| Formula | Method | Remark | Valence band offset ΔE_v (positive if lower in Cu2HgSiTe4) [eV] |
|---|---|---|---|
| P4/nmm SmSF(001) on I-42m Cu2HgSiTe4(001) | ML-r2SCAN+rVV10 with HSE06 band edges | 4f levels left out | -1.97 |